Surrogate-model predictions for possibly hypothetical materials:

Formula  Symmetry  Functional  Bulk modulus [GPa]
Pr2Cd3Sb4  No. 15  ML-r²SCAN+rVV10  54
Cd3BeS4  No. 31  ML-r2SCAN  68
ScGaGe  No. 63  ML-r2SCAN  87
Cu6Pd9Au  No. 157  ML-r2SCAN  174
BaErS2  R-3m  ML-r2SCAN  72
YAg4Zn4Ga4  No. 139  ML-r2SCAN  93
Sr3IrO6  No. 15  ML-r2SCAN  105
Sc2In3C5  No. 176  ML-r²SCAN+rVV10  99
PrOF  No. 129  ML-r²SCAN+rVV10  129
Co2ZnSi  Fm-3m  ML-r2SCAN  212
Ba3Zr12VSn2Te7  No. 35  ML-r2SCAN  66
LiBa2O(PO4)  No. 140  ML-r2SCAN  77
Pt6WRu  No. 139  ML-r2SCAN  288
MnCo2Zn2  No. 166  ML-r2SCAN  139
Cu2PTe3  No. 44  ML-r²SCAN+rVV10  59
Al4Cr3Co4Te8S8  No. 12  ML-r²SCAN+rVV10  47.5
MgBe7ZnIn2O12  No. 8  ML-r²SCAN+rVV10  192
Cs9Ca2W3N11  C2  ML-r²SCAN+rVV10  32.0
WMn2B4  Imm2  ML-r2SCAN  266
KGeTe  No. 129  ML-r²SCAN+rVV10  21.0
Mg3TlP  No. 221  ML-PBEsol  50.8
TiTa2AlB4  No. 194  ML-r2SCAN  232
Ba8Sr2In18Co3  No. 123  ML-r2SCAN  34.0
SrCo10RuRh4  No. 123  ML-r2SCAN  150